Surrogate-model predictions

When Li on C's site next to interstitial Co in C in Fd-3m is calculated with ML-hybrid DFT (HSE06) (remark: shallow levels aren't counted), the (-/2-) charge transition level above the VBM is 3.18 eV. We ran ML-hybrid DFT (HSE06) on an As-for-Ga substitution paired with a C-for-Ga substitution in GaN (remark: shallow levels aren't counted) and found that its (3+/+) charge transition level above the VBM is 1.79 eV. We ran surrogate hybrid DFT (HSE06) on a Mg-for-Si substitution paired with a Sc-for-Si substitution in β-Si3N4 and found that its binding energy Eb for (Mg_Si–Sc_Si) (q = -1) from Mg_Si (q = 0) + Sc_Si (q = -1) (energy cost of separating the pair) is 0.54 eV. When a Mo-for-B substitution paired with a N vacancy defect in zinc blende BN is calculated with ML-predicted hybrid DFT (HSE06), the binding energy Eb for EF at the CBM (energy cost of separating the pair) is 5.79 eV. When a Cd-for-Cu substitution paired with a Sc-for-Cu substitution in Cu2O in Pn-3m, cubic is calculated with estimated hybrid DFT (HSE06) (remark: shallow levels aren't counted), the (3+/2+) charge transition level above the VBM is 0.49 eV. We ran ML-hybrid DFT (HSE06) on a Mg-for-Zr substitution paired with a Se-for-O substitution in ordered Hf0.5Zr0.5O2 in Pc, monoclinic (ordered alloy phase) and found that its binding energy Eb for (Mg_Zr–Se_O) (q = -2) from Mg_Zr (q = -2) + Se_O (q = 0) (energy cost of separating the pair) is 0.54 eV. We ran surrogate hybrid DFT (HSE06) on diffusion of Si-site La via Si vacancies in 3C-SiC (q=+3) and found that its migration barrier is 6.24 eV. When an Al-for-Ti substitution paired with a Fe-for-Ti substitution in anatase TiO2 in I4_1/amd, tetragonal is calculated with ML-estimated hybrid DFT (HSE06), the binding energy Eb for EF at the CBM (energy cost of separating the pair) is -0.1 eV. We ran ML-predicted hybrid DFT (HSE06) on Cu at an interstitial site paired with Fe at an interstitial site in Si (remark: shallow levels aren't counted) and found that its (+/0) charge transition level above the VBM is 0.92 eV. We ran ML-estimated hybrid DFT (HSE06) on a Si-for-N substitution paired with a Ti-for-Al substitution in AlN (remark: shallow levels aren't counted) and found that its (-/2-) charge transition level above the VBM is 5.54 eV. We ran ML-estimated hybrid DFT (HSE06) on an I-for-O substitution paired with a Si-for-O substitution in monoclinic HfO2 in P2_1/c, monoclinic and found that its binding energy Eb for (I_O–Si_O) (q = +1) from I_O (q = +1) + Si_O (q = 0) (energy cost of separating the pair) is 1.5 eV. When a Ba-for-Zr substitution paired with a Sr-for-Zr substitution in monoclinic ZrO2 is calculated with ML-predicted hybrid DFT (HSE06), the binding energy Eb for EF at midgap (energy cost of separating the pair) is -0.33 eV. When an As-for-O substitution paired with a Sn-for-Al substitution in alpha-Al2O3 in R-3c, rhombohedral is calculated with ML-hybrid DFT (HSE06), the binding energy Eb for (As_O–Sn_Al) (q = +5) from As_O (q = +4) + Sn_Al (q = +1) (energy cost of separating the pair) is -1.35 eV. We ran ML-hybrid DFT (HSE06) on a Ti-for-W substitution paired with H at an interstitial site in 2H-WSe2 in P6_3/mmc, hexagonal and found that its binding energy Eb for (Ti_W–H_i) (q = 0) from Ti_W (q = -1) + H_i (q = +1) (energy cost of separating the pair) is 0.65 eV. When a Fe-for-Ga substitution paired with a Hf-for-Ga substitution in monoclinic Ga2O3 is calculated with ML-predicted hybrid DFT (HSE06), the binding energy Eb for (Fe_Ga–Hf_Ga) (q = 0) from Fe_Ga (q = -1) + Hf_Ga (q = +1) (energy cost of separating the pair) is 0.61 eV. We ran ML-predicted DFT (r2SCAN) on diffusion of N-site Cd via N vacancies in rock salt ZrN and found that its migration barrier is 3.78 eV.